compound	symmetry	theory	incompressibility [GPa]
orthorhombic Zn3Sn2NiSc3	Pca2_1, No. 29	ML-r2SCAN meta-GGA	91